CePuSeS (space group R3m, #160)
functional: ML-r2SCAN meta-GGA
bulk modulus B: 69 GPa

Ca$_2$AgNi$_2$V$_3$O$_{12}$ (space group I4$_1$/acd, #142)
functional: ML-r2SCAN+U
vibrational free energy at 600 K: -49 meV per atom

K6Li3ThF13 (space group P-1)
functional: ML-r2SCAN meta-GGA
bandgap calculated with spin–orbit coupling (SOC): 7.16 eV

Al$_6$Zn$_7$In$_5$Fe$_3$Mo (space group P4/mmm, #123)
functional: ML-r2SCAN meta-GGA
bulk-to-shear modulus ratio: 1.94

Pt$_2$Li$_3$Au (space group P4/mmm, #123)
functional: ML-r2SCAN meta-GGA
unscreened Drude ħω_p: 6.57 eV

Mo3Ta2B6 (space group Cmmm)
functional: ML-r2SCAN meta-GGA
elastic constant C$_{12}$: 180 GPa

C$_{11}$H$_{12}$Br$_3$N$_2$O$_2$PS (space group P-1, #2)
functional: ML-r2SCAN+rVV10
DOS effective mass m*$_{DOS}$ (holes): 8.4 m_e

Fe$_3$Zn$_2$Ga (space group Cmmm, #65)
functional: ML-r2SCAN meta-GGA
reflectivity at 550 nm: 52.6 %